{"formula": "V₂TaAg₂S₆", "sg": "P-1, triclinic", "case": "vacancy on the S sublattice", "xc": "ML-r2SCAN with HSE06 band edges", "remark": "further charges may be stable", "acceptor ionization energy (0/-) [eV]": 0.85}
{"formula": "GdGe26Si26P", "sg": "R3m", "case": "C on P's site", "xc": "ML-HSE", "remark": "further charges may be stable", "acceptor ionization energy (0/-) [eV]": 0.06}
{"formula": "Al₁₁O₁₅N", "sg": "P1, triclinic", "case": "C replacing N", "xc": "ML-HSE", "remark": "further charges may be stable", "acceptor ionization energy (0/-) [eV]": 3.16}
{"formula": "GaMg₂CuSe₄", "sg": "I-42m, tetragonal", "case": "F replacing Se", "xc": "ML-DD-RSH-CAM", "remark": "further charges may be stable", "acceptor ionization energy (0/-) [eV]": 2.49}
{"formula": "Sb₂Se₃", "sg": "R-3m, rhombohedral", "case": "Sb antisite on the Se site", "xc": "ML-r2SCAN+rVV10 with HSE06 band edges", "remark": "further charges may be stable", "acceptor ionization energy (0/-) [eV]": 0.00}
{"formula": "SnSc₂Te₄", "sg": "R-3m, rhombohedral", "case": "Te antisite on the Sc site", "xc": "ML-r2SCAN+rVV10 with HSE06 band edges", "remark": "further charges may be stable", "acceptor ionization energy (0/-) [eV]": 0.20}
{"formula": "GaCuSc₂Se₅", "sg": "Cmc2₁, orthorhombic", "case": "vacancy on the Cu sublattice", "xc": "ML-r2SCAN+rVV10 with HSE06 band edges", "remark": "further charges may be stable", "acceptor ionization energy (0/-) [eV]": 0.03}
{"formula": "ZnSrPF", "sg": "P4/nmm, tetragonal", "case": "Ni replacing Zn", "xc": "ML-HSE", "remark": "further charges may be stable", "acceptor ionization energy (0/-) [eV]": 0.86}
{"formula": "SrNa₂Si₅O₁₂", "sg": "P2/c, monoclinic", "case": "Na antisite on the Sr site", "xc": "ML-HSE", "remark": "further charges may be stable", "acceptor ionization energy (0/-) [eV]": 0.90}
{"formula": "LaBiAl2O6", "sg": "R3", "case": "N on O's site", "xc": "ML-r2SCAN with HSE06 band edges", "remark": "further charges may be stable", "acceptor ionization energy (0/-) [eV]": 1.44}
{"formula": "Cs2UNp2S6", "sg": "C2/m", "case": "Y on Cs's site", "xc": "ML-r2SCAN with HSE06 band edges", "remark": "further charges may be stable", "acceptor ionization energy (0/-) [eV]": 1.96}
{"formula": "GeSe₂", "sg": "P2₁/c, monoclinic", "case": "P replacing Se", "xc": "ML-HSE", "remark": "further charges may be stable", "acceptor ionization energy (0/-) [eV]": 1.33}
{"formula": "Ag₂Ga₂Ti₂BaSe₉", "sg": "I-42d, tetragonal", "case": "vacancy on the Se sublattice", "xc": "ML-DD-RSH-CAM", "remark": "further charges may be stable", "acceptor ionization energy (0/-) [eV]": 2.09}
{"formula": "PdLa₂BaO₅", "sg": "P4/mbm, tetragonal", "case": "Ca replacing O", "xc": "ML-HSE", "remark": "further charges may be stable", "acceptor ionization energy (0/-) [eV]": 2.62}
{"formula": "BAs", "sg": "P6₃mc, hexagonal", "case": "As self-interstitial", "xc": "ML-HSE", "remark": "further charges may be stable", "acceptor ionization energy (0/-) [eV]": 0.91}
{"formula": "columbite Nb₂MgO₆", "case": "F replacing O", "xc": "ML-HSE", "remark": "further charges may be stable", "acceptor ionization energy (0/-) [eV]": 4.31}
{"formula": "Dy2Se2S", "sg": "Pnma", "case": "Mn on Dy's site", "xc": "ML-r2SCAN+rVV10 with HSE06 band edges", "remark": "further charges may be stable; 4f levels left out", "acceptor ionization energy (0/-) [eV]": 0.55}
{"formula": "CaBa₂Te₃", "sg": "P-3m1, trigonal", "case": "Li replacing Ca", "xc": "ML-r2SCAN+rVV10 with HSE06 band edges", "remark": "further charges may be stable", "acceptor ionization energy (0/-) [eV]": 0.29}
{"formula": "SiSeS", "sg": "P21/c", "case": "N on Se's site", "xc": "ML-HSE", "remark": "further charges may be stable", "acceptor ionization energy (0/-) [eV]": 0.94}
{"formula": "ZnMgTe₂", "sg": "I-42d, tetragonal", "case": "Ni replacing Mg", "xc": "ML-HSE", "remark": "further charges may be stable", "acceptor ionization energy (0/-) [eV]": 1.48}
{"formula": "Mo₁₂ScKS₂₆", "sg": "P-6, hexagonal", "case": "Sc antisite on the K site", "xc": "ML-r2SCAN with HSE06 band edges", "remark": "further charges may be stable", "acceptor ionization energy (0/-) [eV]": 1.68}
{"formula": "YSF", "sg": "R-3m, rhombohedral", "case": "Y self-interstitial", "xc": "ML-DD-RSH-CAM", "remark": "further charges may be stable", "acceptor ionization energy (0/-) [eV]": 4.13}
{"formula": "Sc₂O₃", "sg": "Ia-3, cubic", "case": "Cl replacing O", "xc": "ML-r2SCAN with HSE06 band edges", "remark": "further charges may be stable", "acceptor ionization energy (0/-) [eV]": 5.27}
{"formula": "CaS", "sg": "Fm-3m, cubic", "case": "F replacing S", "xc": "ML-r2SCAN with HSE06 band edges", "remark": "further charges may be stable", "acceptor ionization energy (0/-) [eV]": 3.62}
{"formula": "In₂Te₂S", "sg": "Cc, monoclinic", "case": "vacancy on the Te sublattice", "xc": "ML-r2SCAN+rVV10 with HSE06 band edges", "remark": "further charges may be stable", "acceptor ionization energy (0/-) [eV]": 1.47}
{"formula": "SnSrS₃", "sg": "Pnma, orthorhombic", "case": "Mn replacing Sn", "xc": "ML-HSE", "remark": "further charges may be stable", "acceptor ionization energy (0/-) [eV]": 0.66}
{"formula": "Sn₉IrLiK₄", "sg": "C2/m, monoclinic", "case": "vacancy on the Ir sublattice", "xc": "ML-r2SCAN with HSE06 band edges", "remark": "further charges may be stable", "acceptor ionization energy (0/-) [eV]": 0.68}
{"formula": "Al₂Ca₃P₄", "sg": "C2/c, monoclinic", "case": "Mg replacing Al", "xc": "ML-HSE", "remark": "further charges may be stable", "acceptor ionization energy (0/-) [eV]": 0.01}
{"formula": "MgCd3Te4", "sg": "Amm2", "case": "Cd on Te's site", "xc": "ML-DD-RSH-CAM", "remark": "further charges may be stable", "acceptor ionization energy (0/-) [eV]": 2.13}
{"formula": "ZnSiO₃", "sg": "Pbca, orthorhombic", "case": "Li replacing Zn", "xc": "ML-DD-RSH-CAM", "remark": "further charges may be stable", "acceptor ionization energy (0/-) [eV]": 2.63}
{"formula": "Al₂Sr₃N₄", "sg": "C2/c, monoclinic", "case": "Al antisite on the N site", "xc": "ML-HSE", "remark": "further charges may be stable", "acceptor ionization energy (0/-) [eV]": 2.21}
{"formula": "Zn₂Sr₂As₃", "sg": "C2/m, monoclinic", "case": "Si replacing As", "xc": "ML-r2SCAN with HSE06 band edges", "remark": "further charges may be stable", "acceptor ionization energy (0/-) [eV]": 0.06}